crystal & symmetry & system & theory & remark & result \\
\hline
InxGa1−xAs (x = 0.3125)/InxAl1−xAs (x = 0.25) on a (001) GaAs substrate & - & - & ML-HSE06 + SOC & this method failed a lab check & electron barrier from the first layer into the second 0.48 eV \\
largely disordered CrHf on amorphous HfO2 & - & - & ML-r2SCAN & a learned potential made the glass; this method failed a lab check & effective work function 3.56 eV \\
ZrY2GeTe6 & P6mm & - & ML-r²SCAN+rVV10 & - & bulk modulus 28.1 GPa \\
CoGa(111) [Pm-3m]/indium germanate (110) [C2/m] & - & - & ML-r²SCAN+rVV10 with HSE06 band edges & this method failed a lab check & electron barrier 0.25 eV \\
Ir4MoSc & P-3m1 & - & ML-r2SCAN & - & bulk modulus 289 GPa \\
(Nb2O5)0.441(BaO)0.425(In2O3)0.134 glass & - & - & ML-r²SCAN+rVV10 & a learned potential made the glass & formation energy -2.88 eV/atom \\
magnesium chloride & Pnma & Cl_i diffusion, ion charge: -1, path: the easiest & ML-HSE06 on a learned potential's paths & - & migration barrier 0.08 eV \\
HfBiCs5O3 & C2/c & - & ML-HSE06 & - & predicted band gap 1.53 eV \\
lithium(110) in contact with tin dioxide (110) & - & - & ML-r²SCAN+rVV10 with HSE06 band edges & - & electron barrier -0.63 eV \\
amorphous Te72La28 oxide & - & - & ML-r²SCAN with HSE06's shift & a learned potential made the glass; this method failed a lab check & predicted Tauc gap 3.76 eV \\
LaSc0.5In0.5O3/SrZrO3 on LSAT(001) & - & - & an ML model of a dielectric-dependent hybrid + SOC & this method failed a lab check & hole barrier from the first layer into the second 0.53 eV \\
Hg6HoI5Cl2 & Cm & (001) surface & ML-r²SCAN+rVV10 & - & surface energy 0.16 J/m² \\
zirconium ditelluride (0001) [P-3m1]/AlGaN2(010) [Pmc21] [wurtzite (10-10)] & - & - & ML-r²SCAN+rVV10 with HSE06 band edges & this method failed a lab check & electron barrier 2.66 eV \\
Si0.64Al0.23Ti0.13O1.67N0.14 glass & - & - & an ML model of a learned potential & - & density 2.48 g/cm³ \\
GaAl2Na2CsH10 & Cmcm & - & ML-r2SCAN & - & hole mass 1.53 m_e \\
lead titanate/lanthanum scandate on a (001) K0.5Ag0.5TaO3 substrate & - & - & an ML model of a dielectric-dependent hybrid + SOC & this method failed a lab check & electron barrier from the first layer into the second 2.80 eV \\
Ga2In2Ni2MnHf & P-4m2 & - & ML-r2SCAN & - & formation energy -0.25 eV per atom \\
ferrous pyrophosphate & P-1 & - & ML-r²SCAN+U and HSE06 & - & electronic permittivity 3.02 \\
potassium(110) in contact with O-ended PtCoO2(01−11) & - & - & ML-r²SCAN+rVV10 & this method failed a lab check & work of separation 1.66 J/m² \\
Ag3Zr2F14 & C2/m & (100) surface & ML-r2SCAN & - & ionization potential 8.36 eV \\
CaCdGe2As4 & I-4 & - & ML-r2SCAN & - & mean linear thermal expansion at 300 K 7.0 ppm/K \\
TaCoAu2 & Cmcm & (001) surface & ML-RPBE & - & adsorption energy of N by RPBE 0.38 eV \\
C12H14Cl2N2OS & P-1 & (10-1) surface & ML-r²SCAN+rVV10 & - & surface energy 0.12 J/m² \\
amorphous lanthanum tantalate gate dielectric on indium phosphide & - & - & ML-r²SCAN with hybrid band edges & a learned potential made the glass; this method failed a lab check & electron barrier 2.44 eV \\